Machine-learning estimates for materials that may not exist (not first-principles results):

## CoIn9Ir2Mg2 [Cmmm, no. 65], In vacancy (V_In) diffusion, path: the easiest
ML-r²SCAN on a learned potential's paths results
migration barrier E_m: 0.69 eV

## AlKSe2 [I-42d, no. 122], K diffusing interstitially, ion charge: 1, path: the easiest
ML-HSE06 on a learned potential's paths results
migration barrier E_m: 0.07 eV

## ordered In0.75Ga0.25As [P-43m, no. 215], In vacancy (V_In) diffusion, ion charge: 3, path: the easiest
ML-r²SCAN+rVV10 on a learned potential's paths results
migration barrier E_m: 1.61 eV

## Ca2O16Ti7 [R-3, no. 148], Ca vacancy (V_Ca) diffusion, ion charge: 2, path: the easiest
ML-HSE06 on a learned potential's paths results
migration barrier E_m: 1.16 eV

## CuPRb2 [Cmcm, no. 63], Cu vacancy (V_Cu) diffusion, ion charge: 1, path: the easiest
ML-r²SCAN+rVV10 on a learned potential's paths results
migration barrier E_m: 1.22 eV

## AgCuF8Na2 [P-1, no. 2], Cu vacancy (V_Cu) diffusion, ion charge: 2, path: the easiest
ML-r²SCAN on a learned potential's paths results
migration barrier E_m: 1.45 eV

## Mn2Ru [P6_3/mmc, no. 194], Ru diffusing interstitially, path: the easiest
ML-r²SCAN on a learned potential's paths results
migration barrier E_m: 0.67 eV

## Cl7CuN [Imma, no. 74], Cu vacancy (V_Cu) diffusion, ion charge: 2, path: the easiest
ML-r²SCAN on a learned potential's paths results
migration barrier E_m: 0.94 eV

## InAs (indium(III) arsenide) [F-43m, no. 216], In diffusing interstitially, ion charge: 3, path: the easiest
ML-r²SCAN+rVV10 on a learned potential's paths results
migration barrier E_m: 0.74 eV

## HHg5Cl11 [C2/m], H migration by the vacancy mechanism, charge: 1, path: the easiest
ML-r²SCAN+rVV10 on a learned potential's paths results
migration barrier E_m: 1.21 eV

## AsMnO6Zn [P-31c, no. 163], O diffusing interstitially, path: the easiest
ML-r²SCAN+U on a learned potential's paths results
migration barrier E_m: 0.84 eV

## O8PdSn3 [P1, no. 1], O vacancy (V_O) diffusion, ion charge: -2, path: the easiest
ML-r²SCAN on a learned potential's paths results
migration barrier E_m: 1.24 eV

## La2O4Sr [Pnma, no. 62], O diffusing interstitially, ion charge: -2, path: the easiest
ML-HSE06 on a learned potential's paths results
migration barrier E_m: 0.83 eV

## CoMnN2 [I-42d], Mn migration by the vacancy mechanism, path: the easiest
ML-r²SCAN on a learned potential's paths results
migration barrier E_m: 1.47 eV

## Ge2SiP3 [C2/m], Ge migration by the interstitial mechanism, charge: 1, path: the easiest
ML-HSE06 on a learned potential's paths results
migration barrier E_m: 0.48 eV

## Y2Te3 (yttrium sesquitelluride) [R-3m, no. 166], Te diffusing interstitially, path: the easiest
ML-r²SCAN+rVV10 on a learned potential's paths results
migration barrier E_m: 0.58 eV